Estimates, from a fitted model

# ML-estimated energy of formation [eV/at.]
Cs0.95K0.05O1.87: -1.0
MnH4CO4: -1.3
PrGe2F11: -3.1
Fm-3m PtC: 0.41
AgYbBr4: -1.5
ClEu3O4: -3.3
SrSiAlO4F: -3.6
YBi3: -0.52